Estimates, from a fitted model

For each compound: ML-estimated volume per atom V₀ [Å³ per atom]; ML-estimated Debye characteristic temperature [K]; ML-estimated fusion temperature [kelvin]; ML-estimated bulk modulus [GPa]; ML-estimated Young's modulus [GPa]
La₂Zr₃BaO₁₀, 14.6 480 2432 144 202
ZnGd₂SrO₅, 13.7 390 2049 128 161
Na2LiZn2Cl7, 23 220 615 20.9 22.4
GaSrNaS₃, 24 280 1222 38.3 53
C6H2O2BrICl2, 17.0 180 509 9.9 13.1
LiNaP₂S₄ (P1), 21 270 698 22.7 31.0
Cu₂.₉₅Sb₀.₉As₀.₁Se₄, 23 240 881 63 58
NiYbCsS₃, 25 200 1435 34.3 45.7